A fitted model's guesses for materials that may not exist (not calculations):

## monoclinic VTlSr<sub>2</sub>O<sub>6</sub> (P2<sub>1</sub>/c)
ML-r2SCAN+U results
vibrational free energy (298 K): 17 meV/atom

## Se4GaTe3 (Cmmm)
ML-r2SCAN results
vibrational free energy (298 K): -57 meV/atom

## NiGeTeO6 (P-31c)
ML-r2SCAN+U results
vibrational free energy (298 K): 58 meV/atom

## orthorhombic AlInCdS<sub>4</sub> (Cmce)
ML-r2SCAN results
vibrational free energy (298 K): -8 meV/atom

## CsDyHgO3 (Cmcm)
ML-r2SCAN+rVV10 results
vibrational free energy (298 K): -10 meV/atom

## rhombohedral Rb<sub>4</sub>B<sub>3</sub>AsO<sub>8</sub> (R3)
ML-r2SCAN results
vibrational free energy (298 K): 38 meV/atom

## monoclinic MoNbBeOF<sub>11</sub> (C2/c)
ML-r2SCAN+rVV10 results
vibrational free energy (298 K): 28 meV/atom

## rhombohedral HgGa<sub>2</sub>Se<sub>4</sub> (R-3c)
ML-r2SCAN+rVV10 results
vibrational free energy (298 K): -45 meV/atom

## cubic Zn<sub>7</sub>BeSe<sub>8</sub> (F-43m)
ML-r2SCAN results
vibrational free energy (298 K): -23 meV/atom

## tetragonal CoZnSiO<sub>4</sub> (P4<sub>1</sub>22)
ML-r2SCAN+U results
vibrational free energy (298 K): 60 meV/atom

## monoclinic Co<sub>3</sub>KTe<sub>8</sub> (C2/m)
ML-r2SCAN+U results
vibrational free energy (298 K): -49 meV/atom

## rhombohedral GaScO<sub>3</sub> (R-3)
ML-r2SCAN results
vibrational free energy (298 K): 48 meV/atom